Throughout this document, values are a machine-learned model's estimates of what the named functional would produce, not calculations or measurements. Some random noise has been added.

Question: For the nearest-neighbour pair of an interstitial Ni atom and vanadium substituting for Ti in tetragonal SrTiO3, what is the defect binding energy (pair and separate parts all uncharged, positive means bound) in ML-HSE06? Answer: 0.4 eV.
The best-site segregation energy for one Bi atom in place of a host Si atom placed at the amorphous SiO1.22N0.52-on-SiGe(001) interface (remark: an idealized interface; a learned potential made the glass), according to ML-r2SCAN, is -0.96 eV.
What does ML-r2SCAN give for the relaxed interfacial work of separation of Ga(010) on FeSi-type CoSi(001) with 13.6 atoms/nm² of S trapped beneath the film (remark: not checked against measurements)? 1.2 J/m².
The ML-r2SCAN data give the interfacial work of separation (both surfaces relaxed, impurity retained by the one that binds it more strongly) for Pb(001) in contact with lithium niobate-type LiNbO3(11-20) across an interface containing 1.3e15 atoms/cm² of H (remark: not checked against measurements) as 0.1 J/m².
We report the ML-HSE06 defect-pair binding energy (all species neutral, positive for attraction) for the As-on-Zr substitution paired with a single vanadium interstitial at nearest-neighbour distance in monoclinic ZrO2 as about 2.9 eV.
In the case of the Sr_Si substitutional defect in the first coordination shell of Ru occupying one Si site in SiGe, ordered as zinc blende (the real alloy is random), the defect-pair binding energy (all species neutral, positive for attraction) from ML-HSE06 is 0.7 eV.
The segregation energy (negative when the best interface site is more stable than a site inside the semiconductor) obtained with ML-r2SCAN for one Cr atom in an interstitial position located at the Si(001)/Cu boundary (remark: an idealized interface) is about -1.3 eV.
We report the ML-HSE06 neutral-pair binding energy for the nearest-neighbour configuration of an extra Co atom between lattice sites and an extra Nb atom between lattice sites in Y2O3 as 1.5 eV.
The ML-r2SCAN result for the interfacial work of separation (both surfaces relaxed, impurity retained by the one that binds it more strongly) of the Sb(0001)-on-ilmenite-type MgTiO3(10-14) interface carrying 1.50 ML of H (remark: not checked against measurements) is 0.0 J/m2.
The interface segregation energy (referenced to the dopant inside the semiconductor, negative if the best interface site attracts it) for Se occupying one Ge site at the junction of Pt5Ga3 and Ge(001) (remark: an idealized interface), according to ML-r2SCAN, is -1.7 eV.
For substitutional Ga on the Si site at the YIn3/Si(110) interface (remark: an idealized interface), we find the ML-r2SCAN bulk-to-interface transfer energy (dopant energy at the best interface site minus that in the semiconductor) to be about -0.67 eV.
ML-HSE06 neutral-pair binding energy for an interstitial Pt atom directly beside a single Sb atom replacing O in Si2N2O (Cmc21): about 4.1 eV.
According to ML-HSE06, the binding energy (separated minus paired, all defects neutral) for Ga substituting for Si as a nearest neighbour of one Mg atom in place of a host Si atom in SiGe, ordered as zinc blende (the real alloy is random) equals 0.4 eV.
ML-HSE06 | the Ti_i defect as a nearest neighbour of a single Cl atom replacing Sb in GaSb (remark: all defects neutral) | pairwise binding energy | about 1.1 eV
At the ML-HSE06 level, the pairwise binding energy for the nearest-neighbour pair of La on the Al sublattice and Co at an interstitial site in wurtzite AlN (remark: all defects neutral) is 0.7 eV.
At the ML-HSE06 level, the binding energy (drop in energy from two distant neutral defects to one neutral pair) for an interstitial Zr atom with a single C interstitial as its nearest neighbour in ZrSiO4 (I41/amd) is about 4.13 eV.
